Properties predicted by machine learning for possibly hypothetical materials

AuZn5 (Fmm2, orthorhombic)
functional: ML-r²SCAN
estimated band gap: 0.00 eV